(11-21)-oriented SnCuNd3S7 surface in P6_3; ML-r²SCAN (remark: 4f levels left out); VBM depth below vacuum: 5.31 eV
AcLiSe2 in P21/c, (102) surface; ML-r²SCAN; VBM depth below vacuum: 5.03 eV
(11-20)-oriented RbLiN2O6 surface in R-3; ML-r²SCAN; VBM depth below vacuum: 6.65 eV
(211)-oriented Ra4As2S2Se5 surface in P4/mbm; ML-r2SCAN+rVV10; VBM depth below vacuum: 4.28 eV
(110)-oriented AgCsGeS4 surface in P4_2/mnm; ML-r²SCAN; VBM depth below vacuum: 4.65 eV
CsPS4 in P-1, (10-1) surface; ML-r2SCAN+rVV10; VBM depth below vacuum: 5.28 eV
(10-17)-oriented Cd2Li2O3 surface in R-3m; ML-r²SCAN; VBM depth below vacuum: 4.67 eV
(101)-oriented Nb4CaBaO12 surface in P4/mmm; ML-r²SCAN; VBM depth below vacuum: 6.48 eV
(100)-oriented NbHfN3 surface in Pnma; ML-r²SCAN; VBM depth below vacuum: 5.81 eV
Ac6WO12 in R-3, (0001) surface; ML-r²SCAN; VBM depth below vacuum: 5.13 eV
(012)-oriented GaSr2SiN surface in P2_1/m; ML-r²SCAN; VBM depth below vacuum: 3.19 eV
(114)-oriented AuCuRb2H6 surface in I4/mmm; ML-r²SCAN; VBM depth below vacuum: 4.10 eV
K2PtH2F8 in C2/m, (100) surface; ML-r²SCAN; VBM depth below vacuum: 7.09 eV
(001)-oriented Zr3Mg5F22 surface in P2_12_12; ML-r²SCAN; VBM depth below vacuum: 9.67 eV
(102)-oriented Bi2CaNa4 surface in I-42d; ML-r2SCAN+rVV10; VBM depth below vacuum: 3.09 eV
(10-10)-oriented Mn3Ca2O8 surface in P6_3mc; ML-r2SCAN+U; VBM depth below vacuum: 5.47 eV
NaCl in F-43m, (110) surface; ML-r2SCAN+rVV10; VBM depth below vacuum: 7.19 eV
(10-14)-oriented AlSbSi2As8Te6 surface in R3; ML-r2SCAN+rVV10; VBM depth below vacuum: 5.09 eV
(0001)-oriented Zn2RbCsSb2 surface in P-3m1; ML-r²SCAN; VBM depth below vacuum: 1.27 eV
(001)-oriented CdCaRb2F6 surface in P4/nbm; ML-r²SCAN; VBM depth below vacuum: 6.43 eV
(10-12)-oriented AuAgO2 surface in P6_3; ML-r²SCAN; VBM depth below vacuum: 5.79 eV
(0001)-oriented Ag3Cs2RbP2 surface in R-3m; ML-r2SCAN+rVV10; VBM depth below vacuum: 2.18 eV
(10-10)-oriented Al2Ca4Sb2Se3 surface in R-3m; ML-r²SCAN; VBM depth below vacuum: 3.65 eV
(010)-oriented SiTeS4 surface in C222_1; ML-r2SCAN+rVV10; VBM depth below vacuum: 6.11 eV
(100)-oriented cadmium(II) bromide surface in Ibam; ML-r2SCAN+rVV10; VBM depth below vacuum: 7.33 eV
(001)-oriented MgFr2Br4 surface in Pnma; ML-r²SCAN; VBM depth below vacuum: 6.36 eV
(010)-oriented Cs4CNCl3 surface in Cm; ML-r²SCAN; VBM depth below vacuum: 5.06 eV
(010)-oriented PuPbK2Te4 surface in P2/m; ML-r2SCAN+rVV10; VBM depth below vacuum: 4.36 eV
(010)-oriented K2Rb6GeBi2SO4 surface in P-1; ML-r2SCAN+rVV10; VBM depth below vacuum: 2.16 eV
(010)-oriented Zn3Hg2S5 surface in Imm2; ML-r²SCAN; VBM depth below vacuum: 6.10 eV
(102)-oriented GaLiGe2N4 surface in I-42m; ML-r²SCAN; VBM depth below vacuum: 5.44 eV
(010)-oriented lepidocrocite-type vanadium(III) oxyhydroxide surface in Cmc2_1; ML-r²SCAN; VBM depth below vacuum: 3.50 eV